AlCaRuPd in F4̄3m, cubic; ML-r²SCAN; interband imaginary permittivity ε″ at 5 eV: 5.94
Ag₃MgPd₄ in I4/mmm, tetragonal; ML-r²SCAN; interband imaginary permittivity ε″ at 5 eV: 4.42
AgSc₆Al in P4/mmm, tetragonal; ML-r²SCAN; interband imaginary permittivity ε″ at 5 eV: 5.57
Zr₄TaZn in Cmmm, orthorhombic; ML-r²SCAN; interband imaginary permittivity ε″ at 5 eV: 9.0
NaBe₁₃ in Fm3̄c, cubic; ML-r²SCAN; interband imaginary permittivity ε″ at 5 eV: 8.34
Sr₂Hf₇Cu₈ in P4₂/m, tetragonal; ML-r²SCAN; interband imaginary permittivity ε″ at 5 eV: 7.52
ordered Hf₁.₂₅Ti₃.₇₅Si₂Sb in P4/nmm, tetragonal; ML-r²SCAN; interband imaginary permittivity ε″ at 5 eV: 10.7
In₇SnMoPd₂ in C2/m, monoclinic; ML-r²SCAN; interband imaginary permittivity ε″ at 5 eV: 5.68
Ba2IrN in P4/mmm; ML-r²SCAN+rVV10; interband imaginary permittivity ε″ at 5 eV: 3.42
K₃Ag₂Cl₇ in I4/mmm, tetragonal; ML-r²SCAN+rVV10; interband imaginary permittivity ε″ at 5 eV: 0.468
ordered V₂Ge₀.₅Si₀.₅N in P6̄m2, hexagonal; ML-r²SCAN; interband imaginary permittivity ε″ at 5 eV: 11.3
Ca₃MgAl₂Ni₈ in R3m, rhombohedral; ML-r²SCAN; interband imaginary permittivity ε″ at 5 eV: 5.03
MgMnCoP₂ in I4̄m2, tetragonal; ML-r²SCAN; interband imaginary permittivity ε″ at 5 eV: 9.9
BaTe₅ in Imma, orthorhombic; ML-r²SCAN; interband imaginary permittivity ε″ at 5 eV: 4.10
Nb₂Pd₈Pt in C2/m, monoclinic; ML-r²SCAN; interband imaginary permittivity ε″ at 5 eV: 6.99
CaMgAl₃ in I4̄m2, tetragonal; ML-r²SCAN; interband imaginary permittivity ε″ at 5 eV: 3.82
Mn₂Pd₃In in Cmmm, orthorhombic; ML-r²SCAN; interband imaginary permittivity ε″ at 5 eV: 6.49
Ca₆La₃GaPd₆ in F222, orthorhombic; ML-r²SCAN; interband imaginary permittivity ε″ at 5 eV: 5.45
W₃Co in Cmmm, orthorhombic; ML-r²SCAN; interband imaginary permittivity ε″ at 5 eV: 18.1
Hf₂Zr₂Sc₅Ga₃Ag₂Ir in C2/m, monoclinic; ML-r²SCAN; interband imaginary permittivity ε″ at 5 eV: 8.24
Mg5Cu6Sn in Cmmm; ML-r²SCAN; interband imaginary permittivity ε″ at 5 eV: 3.99
Zr₄Nb₂Cu₃GeC₂ in P4/m, tetragonal; ML-r²SCAN; interband imaginary permittivity ε″ at 5 eV: 9.7
Ca₃Pd₂As₃ in Cmcm, orthorhombic; ML-r²SCAN; interband imaginary permittivity ε″ at 5 eV: 6.71
CaPd₃Al₂ in Cmcm, orthorhombic; ML-r²SCAN; interband imaginary permittivity ε″ at 5 eV: 5.05